Sr3SnO (space group Pm-3m), antisite tin on the oxygen sublattice, at the chemical potential limit most favorable to the defect by ML-r2SCAN with HSE06 band edges (remark: further charges may be stable) => defect formation enthalpy with the Fermi energy at midgap 4.54 eV
MgZnSe2 (space group P3m1), neodymium dopant on a zinc site, at the chemical potential limit most favorable to the defect by ML-r2SCAN+rVV10 with HSE06 band edges (remark: further charges may be stable) => defect formation enthalpy with the Fermi energy at midgap 0.81 eV